Surrogate-model predictions

Q: What does ML-predicted r2SCAN+rVV10 give for Pt$_{2}$Si$_{3}$(0001) (P6$_{3}$/mmc) with a HoTl(111) (Pm-3m) overlayer?
A: The work of separation (WoS) is 2.81 J/m^2.

Q: What does ML-predicted r2SCAN+rVV10 give for P63/mmc Ho(0001) on I4/mcm Ta2Ni(110)?
A: The work of separation (WoS) is 4 J/m^2.

Task: estimate the ML-predicted r2SCAN+rVV10 result for Pm-3m RbMnF3(100) on Fm-3m AgBr(110).
Answer: work of separation (WoS) 0.46 J/m^2

Task: estimate the ML-predicted r2SCAN+rVV10 result for Pbca HfO2(001) on F-43m BN(100).
Answer: work of separation (WoS) 4.49 J/m^2

Task: estimate the ML-predicted r2SCAN+rVV10 result for P63/mmc NiAs(10-10) on I4/mmm TiH2(112).
Answer: work of separation (WoS) 1.8 J/m^2

Task: estimate the ML-predicted r2SCAN+rVV10 result for Li$_{2}$Te(110) (Fm-3m) with a BaPd(010) (Cmcm) overlayer (remark: this method failed a lab check: work of separation).
Answer: work of separation (WoS) 0.49 J/m^2

Task: estimate the ML-predicted r2SCAN+rVV10 result for Fm-3m LiF(100) on Pnma P2O5(100).
Answer: work of separation (WoS) 0.17 J/m^2

Task: estimate the ML-predicted r2SCAN+rVV10 result for Gd$_{2}$BiO$_{2}$(001) (I4/mmm) with a Co(100) (Fm-3m) overlayer.
Answer: work of separation (WoS) 2.82 J/m^2

Task: estimate the ML-predicted r2SCAN+rVV10 result for HoRh(111) (Pm-3m) with a WN(0001) (P-6m2) overlayer.
Answer: work of separation (WoS) 4.72 J/m^2

Task: estimate the ML-predicted r2SCAN+rVV10 result for HoAs(100) (Fm-3m) with a TmMg(110) (Pm-3m) overlayer.
Answer: work of separation (WoS) 1.72 J/m^2

Task: estimate the ML-predicted r2SCAN+rVV10 result for CuGaSe$_{2}$(110) (I-42d) with a HfTe$_{2}$(0001) (P-3m1) overlayer (remark: this method failed a lab check: work of separation).
Answer: work of separation (WoS) 0.22 J/m^2

Task: estimate the ML-predicted r2SCAN+rVV10 result for CdS(110) (F-43m) with a CdSnAs$_{2}$(110) (I-42d) overlayer.
Answer: work of separation (WoS) 1.15 J/m^2

Q: What does ML-predicted r2SCAN+rVV10 give for Pm-3m Na3OCl(110) on R-3m KErTe2(10-14)?
A: The work of separation (WoS) is 0.7 J/m^2.

Q: What does ML-predicted r2SCAN+rVV10 give for WB(001) (I4$_{1}$/amd) with a PrCd(100) (Pm-3m) overlayer?
A: The work of separation (WoS) is 3.1 J/m^2.

Task: estimate the ML-predicted r2SCAN+rVV10 result for Mg(0001) (P6$_{3}$/mmc) with a ZrGe(110) (Pnma) overlayer.
Answer: work of separation (WoS) 1.58 J/m^2

Task: estimate the ML-predicted r2SCAN+rVV10 result for Fm-3m LaSb(100) on P63/mmc Nd(0001).
Answer: work of separation (WoS) 1.44 J/m^2

Task: estimate the ML-predicted r2SCAN+rVV10 result for SrF$_{2}$(110) (Fm-3m) with a Zr$_{5}$Si$_{3}$(10-11) (P6$_{3}$/mcm) overlayer (remark: this method failed a lab check: work of separation).
Answer: work of separation (WoS) 0.92 J/m^2

Task: estimate the ML-predicted r2SCAN+rVV10 result for BaS(100) (Fm-3m) with a RbCaF$_{3}$(110) (Pm-3m) overlayer.
Answer: work of separation (WoS) 0.49 J/m^2

Task: estimate the ML-predicted r2SCAN+rVV10 result for Co$_{2}$B(211) (I4/mcm) with a HoTl(100) (Pm-3m) overlayer.
Answer: work of separation (WoS) 3.89 J/m^2

Task: estimate the ML-predicted r2SCAN+rVV10 result for AgScSe$_{2}$(0001) (P-3m1) with a MoSe$_{2}$(0001) (P6$_{3}$/mmc) overlayer.
Answer: work of separation (WoS) 0.59 J/m^2

Q: What does ML-predicted r2SCAN+rVV10 give for YH$_{2}$(111) (Fm-3m) with a Ti(0001) (P6$_{3}$/mmc) overlayer?
A: The work of separation (WoS) is 2.4 J/m^2.

Task: estimate the ML-predicted r2SCAN+rVV10 result for Cu$_{2}$SnTe$_{3}$(101) (Imm2) with a Bi$_{4}$Se$_{3}$(0001) (R-3m) overlayer.
Answer: work of separation (WoS) 0.46 J/m^2

Task: estimate the ML-predicted r2SCAN+rVV10 result for P63/mmc Mg(10-11) on P63/mmc TiSe(10-10).
Answer: work of separation (WoS) 0.96 J/m^2

Q: What does ML-predicted r2SCAN+rVV10 give for the Hf(0001)/Mo$_{5}$Si$_{3}$(101) interface (remark: this method has passed no lab check, and failed one on pairs that react)?
A: The interfacial cleavage energy is 4.48 J/m^2.

Q: What does ML-predicted r2SCAN+rVV10 give for Si$_{2}$N$_{2}$O(100) (Cmc2$_{1}$) with a TaNi$_{3}$(001) (Pmmn) overlayer (remark: this method failed a lab check: work of separation)?
A: The work of separation (WoS) is 2.85 J/m^2.

Task: estimate the ML-predicted r2SCAN+rVV10 result for Pnma Co2Si(101) on Fm-3m Rh(111).
Answer: work of separation (WoS) 5.05 J/m^2

Q: What does ML-predicted r2SCAN+rVV10 give for Fm-3m Rh(110) on P2/c InTaO4(110) (remark: this method failed a lab check: work of separation)?
A: The work of separation (WoS) is 1.63 J/m^2.

Task: estimate the ML-predicted r2SCAN+rVV10 result for Mo$_{2}$B(001) (I4/mcm) with a PaN(100) (Fm-3m) overlayer.
Answer: work of separation (WoS) 3.51 J/m^2

Task: estimate the ML-predicted r2SCAN+rVV10 result for PaAs$_{2}$(001) (P4/nmm) with a Mg(0001) (P6$_{3}$/mmc) overlayer.
Answer: work of separation (WoS) 1.32 J/m^2

Task: estimate the ML-predicted r2SCAN+rVV10 result for P-62m Pd2Si(0001) on P42/m La2Pd2O5(100) (remark: this method failed a lab check: work of separation).
Answer: work of separation (WoS) 1.56 J/m^2

Q: What does ML-predicted r2SCAN+rVV10 give for Ti(10-11) (P6$_{3}$/mmc) with a HfMo$_{2}$(110) (Fd-3m) overlayer?
A: The work of separation (WoS) is 4.82 J/m^2.

Task: estimate the ML-predicted r2SCAN+rVV10 result for F-43m SiC(100) on I4/m CsAgO(110).
Answer: work of separation (WoS) 0.86 J/m^2